Surrogate-model predictions for materials that may not exist (not calculations):

ML-DFT-r2SCAN gives Mg12Ta7Zn15Ga4Pd28 in #99 (remark: probably metallic, and in good metals electrons carry most of the heat) a minimum phonon thermal conductivity of 0.827 W m-1 K-1.
ML-DFT-r2SCAN predicts that Mn2NbAl6IrRh2 in #123 has an intensity reflection coefficient at 450 nm of 46.7 %.
ML-r2SCAN and r2SCAN+rVV10 predicts that CaBi2C8S8O8 in P1 has a wavenumber of the highest-lying longitudinal polar phonon of 1951 1/cm.
ML-DFT-r2SCAN gives Ca2MgSe3 in #164 a modulus of elasticity of 91 GPa.
ML-r2SCAN+rVV10 predicts that the interface between Ta(110) and V2C(110) (ζ-Fe2N structure) has an equilibrium interface separation d_eq of 1.72 angstrom.
ML-r2SCAN+rVV10 shifted to the HSE06 gap gives Ge18H16FeAs6O2S2 in #2 an estimated optical absorption onset relative to E_g of 0.277 eV.
ML-DFT-r2SCAN predicts that Ag3Zn2Al in #123 has a lightness (L*) of 83.9.
ML-DFT-r2SCAN gives CuZn2Ga8 in #12 an interband contribution to ε_2 at 1.5 eV of 48.2.
ML-DFT-r2SCAN predicts that Fe2IrB2 in #127 has an intensity reflection coefficient at 550 nm of 53.5 %.
ML-DFT-r2SCAN gives kotoite (magnesium orthoborate) a Poisson's ratio of 0.237.
ML-r2SCAN + spin-orbit coupling gives C3H19NLi2O12P2 in P-1 a spin-splitting parameter α of the conduction band of 0.0000 eV Å.
ML-r2SCAN+rVV10 predicts that Sr3La2Bi5Pt5Au5 in #47 has a real part of the dielectric constant at a wavelength of 633 nm of 1.0.